Nb3Re on amorphous Al2O3 | ML-r2SCAN (remark: a learned potential made the glass) | unrelaxed work of separation 2.8 J/m²
Zr3Ta on amorphous SiO2 | ML-r2SCAN (remark: a learned potential made the glass) | unrelaxed work of separation 3.2 J/m²
crystalline IrNi on amorphous ZrO2 | ML-r2SCAN (remark: a learned potential made the glass) | unrelaxed work of separation 1.6 J/m²
crystalline Ru$_3$Rh on an amorphous ZrO$_2$ substrate, with 2 O/nm² at the interface | ML-r2SCAN (remark: a learned potential made the glass) | unrelaxed work of separation 1.8 J/m²
crystalline NbWC$_2$ on an amorphous ZrO$_2$ substrate, with 7 O/nm² at the interface | ML-r2SCAN (remark: a learned potential made the glass) | unrelaxed work of separation 2.6 J/m²
HfSi$_3$ on an amorphous SiO$_2$ substrate | ML-r2SCAN (remark: a learned potential made the glass) | unrelaxed work of separation 0.6 J/m²
crystalline TcW on an amorphous ZrO$_2$ substrate | ML-r2SCAN (remark: a learned potential made the glass) | unrelaxed work of separation 2.9 J/m²
Au$_3$Ti on an amorphous HfSiO$_4$ substrate | ML-r2SCAN (remark: a learned potential made the glass) | unrelaxed work of separation 1.1 J/m²